# Output of a DFT surrogate for materials that may not exist (not simulated directly)

According to ML-r²SCAN+rVV10, a (203)-oriented surface of triclinic Ba4InAsSe4 [P1, No. 1] has a surface energy of 0.54 J/m². According to ML-DFT-r2SCAN, a (100)-oriented surface of tetragonal argentic oxide [P42/m, No. 84] has a surface energy of 0.79 J/m².